Surrogate-model predictions

The 1NN complex of C at a site normally held by O with substitutional Mo on the Sn site in rutile SnO2 was studied in surrogate HSE06, where its binding energy with the Fermi level at the conduction band's bottom equals 1.54 eV.
Li at an interstitial site in the first coordination shell of one C atom in an interstitial position in diamond cubic Si was studied in ML-estimated HSE06, where its complex binding energy with E_F at the conduction band's bottom equals 1.3 eV.
Selenium at a silicon site paired with tin in place of one germanium atom in zinc-blende SiGe (an ordered alloy) was studied in ML-predicted HSE06, where its binding energy (positive if they attract) (Se_Si(0) + Sn_Ge(0) → Se_Si–Sn_Ge(0)) equals 0.26 eV.
The Mg-on-Ga substitution as a nearest neighbour of a single Co interstitial in zinc-blende GaSb was studied in estimated HSE06, where its charge-neutral pair binding energy equals 1.16 eV.
Within ML-HSE06, the Al_Ga-Na_Ga complex in wurtzite GaN is found to have an association energy for Al_Ga(0) + Na_Ga(+1) → Al_Ga–Na_Ga(+1) of 0.09 eV.
S at a site normally held by F directly beside Si on the Ca sublattice in fluorite CaF2 was studied in ML-HSE06, where its complex binding energy, S_F(-1) + Si_Ca(0) → S_F–Si_Ca(-1) equals 1.65 eV.
Within ML-predicted HSE06, the Cl_O-Mn_i pair in zincite (ZnO) is found to have an association energy for Cl_O(+1) + Mn_i(0) → Cl_O–Mn_i(+1) of -0.12 eV.
Within estimated HSE06, Co at an interstitial site with W substituting for Hf as its nearest neighbour in polar orthorhombic HfO2 is found to have a binding energy of the 0 complex of 0.63 eV.